Estimates, from a fitted model

compound | ML-estimated energy gap [electron-volts]
Na<sub>2</sub>EuSiO<sub>4</sub> = 2.8
B<sub>0.97</sub>Al<sub>0.03</sub> = 1.8
Sr<sub>5</sub>Ta<sub>4</sub>S<sub>15</sub> = 1.5
NaVAs<sub>2</sub>S<sub>7</sub> = 1.6
In<sub>8</sub>S<sub>0.91</sub>Te<sub>14.09</sub> (C2/c) = 1.0
K<sub>3</sub>Sm(SbS<sub>4</sub>)<sub>2</sub> = 2.1
LiTi0.4Mo1.6O6 = 3.2
K<sub>3</sub>Nb<sub>9</sub>(SeO<sub>8</sub>)<sub>4</sub> = 3.4
BaTi<sub>0.71</sub>Zr<sub>0.29</sub>O<sub>3</sub> = 3.2
K6PS5Cl = 3.3
AsSPdSe = 1.0
SrSb<sub>2</sub>Te<sub>4</sub> = 0.46
BaLuHf<sub>2</sub>AsS<sub>7</sub> = 1.9
KBaLaGd2S6 = 2.8
Al2Fe2Bi1.9Sb0.1O9 = 2.2
Sn<sub>0.88</sub>Ge<sub>0.12</sub>Se (Pnma) = 0.9